Estimates from a network trained on simulations for known or invented materials (not calculations).

At the ML-r2SCAN level, Sr4Y2Cu6O13 (Fmmm) shows a B0 of 121 GPa.